Estimated by a model fitted to DFT

Compound & Method & Remark & Work of separation W$_{sep}$ [J/m²] \\
\hline
PdCu$_{3}$(100) (Pm-3m) deposited on Fe$_{2}$B(001) (I4/mcm) & estimated r²SCAN+rVV10 & - & 4.5 \\
CoSi(110) (P2$_{1}$3) deposited on ThSe(100) (Fm-3m) & estimated r²SCAN+rVV10 & - & 2.4 \\
ZrTe(11-20) (P-6m2) deposited on CaWO$_{4}$(101) (I4$_{1}$/a) & estimated r²SCAN+rVV10 & this method failed a lab check: work of separation & 0.7 \\
ThSe(100) (Fm-3m) deposited on Ga$_{2}$O$_{3}$(100) (C2/m) & estimated r²SCAN+rVV10 & this method failed a lab check: work of separation & 0.9 \\
MoP(10-10) (P-6m2) deposited on SrMg$_{2}$As$_{2}$(0001) (P-3m1) & estimated r²SCAN+rVV10 & this method failed a lab check: work of separation & 1.1 \\
P6/mmm CoSn(0001) on Pm-3m Cu3Au(100) & estimated r²SCAN+rVV10 & - & 3.4 \\
P63/mmc PtSb(10-10) on Ibam Ba2ZnBi2(110) & estimated r²SCAN+rVV10 & this method failed a lab check: work of separation & 0.8 \\
MgSe(100) (Fm-3m) deposited on KZnF$_{3}$(110) (Pm-3m) & estimated r²SCAN+rVV10 & - & 0.8 \\
LuIr$_{2}$(110) (Fd-3m) deposited on Zr$_{5}$Te$_{4}$(100) (I4/m) & estimated r²SCAN+rVV10 & - & 2.2 \\
Mo(110) on top of ZrO$_{2}$(111) (baddeleyite structure) & estimated r²SCAN+rVV10 & this method failed a lab check: a work of adhesion's change between two substrates & 1.8 \\
Bi(01-12) (R-3m) deposited on AgInTe$_{2}$(001) (I-42d) & estimated r²SCAN+rVV10 & this method failed a lab check: work of separation & 0.5 \\
NbSi$_{2}$(10-10) (P6$_{2}$22) deposited on Sb$_{2}$Se$_{3}$(100) (Pnma) & estimated r²SCAN+rVV10 & this method failed a lab check: work of separation & 1.6 \\
TiN(100) (Fm-3m) deposited on NdGa$_{2}$(0001) (P6/mmm) & estimated r²SCAN+rVV10 & - & 1.7 \\
WP$_{2}$(021) (Cmc2$_{1}$) deposited on BaWO$_{4}$(112) (I4$_{1}$/a) & estimated r²SCAN+rVV10 & this method failed a lab check: work of separation & 0.6 \\
Ni$_{2}$Ge(100) (Pnma) deposited on RbSmO$_{2}$(10-14) (R-3m) & estimated r²SCAN+rVV10 & this method failed a lab check: work of separation & 1.3 \\
Pt$_{2}$Si(101) (I4/mmm) deposited on GaS(0001) (P6$_{3}$/mmc) & estimated r²SCAN+rVV10 & this method failed a lab check: work of separation & 0.5 \\
TmAu(100) (Pm-3m) deposited on Ca$_{3}$BN$_{3}$(110) (P4/mmm) & estimated r²SCAN+rVV10 & this method failed a lab check: work of separation & 1.6 \\
C(0001) (P6$_{3}$/mmc) deposited on Be(10-10) (P6$_{3}$/mmc) & estimated r²SCAN+rVV10 & - & 0.4 \\
Cmcm NiB(010) on Fd-3m MgRh2O4(100) & estimated r²SCAN+rVV10 & this method failed a lab check: work of separation & 2.6 \\
Ni$_{3}$Sn$_{4}$(001) (C2/m) deposited on ZrGe$_{2}$(010) (Cmcm) & estimated r²SCAN+rVV10 & - & 2.3 \\
Ag$_{3}$Sn(100) (Pmmn) deposited on CoB(110) (Pnma) & estimated r²SCAN+rVV10 & - & 2.6 \\
P-3m1 ZrTe2(0001) on R3c Ag3AsS3(11-20) & estimated r²SCAN+rVV10 & this method failed a lab check: work of separation & 0.3 \\
Pm-3m LaCd(100) on P63/mmc VP(10-10) & estimated r²SCAN+rVV10 & - & 2.5 \\
YGe(111) (Cmcm) deposited on Ta(110) (Im-3m) & estimated r²SCAN+rVV10 & - & 3.3 \\